Estimates, from a fitted model

For each compound: ML-estimated a-axis lattice constant [Å]; ML-estimated volume per atom [Å³]; ML-estimated shear modulus [GPa]; ML-estimated linear coefficient of thermal expansion [10⁻⁶/K]; ML-estimated enthalpy of formation from the elements [eV/atom]
Ge12 Os4 Tm1 (No. 204) 8.00 16.88 72 9.9 -0.22
Co1 Mn3 O8 Rb2 (No. 227) 9.04 13.65 37.7 13.4 -1.9
R-3m LiSe 4.278 19.72 16.2 27.1 -1.0
Hf0.9Sn0.1O0.967 (No. 225) 7.39 13.08 98 8.0 -2.8
LiZn0.73Ga0.27 (No. 227) 7.47 15.09 25.4 29.2 -0.25
P63mc K7NaO16W4 8.87 17.76 14.5 28.8 -2.3
Bi7 C12 Ir8 La21 (No. 225) 8.99 23.9 33.2 9.5 -0.72
P4/nmm Ce2Mg9Ni2Co 10.42 21.2 26.9 17.1 -0.18
Si2 Ti1 Yb2 (No. 127) 7.93 19.85 51 12.1 -0.74
Al2 Ce1 Si2 (No. 139) 4.145 21.0 42.2 11.6 -0.49
Pm-3m GdNi3B 4.122 12.64 67 10.4 -0.45
I4/mmm BaSi2Ru2 4.236 20.4 50 9.8 -0.66
P4/mmm DyIn5Ir 4.575 22.6 43.5 14.1 -0.46
Eu1 Fe2 (No. 227) 7.80 17.38 35.5 14.5 0.00
Li9N1.37S2.63 (No. 221) 4.469 12.49 39.0 23.4 -1.1
K1 Rb1 S1 (No. 129) 5.309 33.7 9.1 30.8 -1.3
Au1 Pt1 (No. 225) 3.421 15.80 48.4 10.8 0.04
Mn1 Pd2 Si1 (No. 225) 6.32 14.18 38.1 13.7 -0.57
H2 Lu2 O5 Sr3 (No. 139) 4.030 14.57 57 11.9 -2.8
I4/mmm As2RbRh2 4.054 22.1 30.2 18.9 -0.65
R-3m YbCu4As2 4.341 15.56 28.2 16.3 -0.42
I41/a BaMo0.1W0.9S4 7.41 27.4 11.2 14.6 -1.2
Ga4 S4 Si1 (No. 205) 8.84 21.3 25.9 11.9 -0.73
Cd1 O12 Sr3 Ti4 (No. 204) 5.121 11.86 94 10.5 -3.2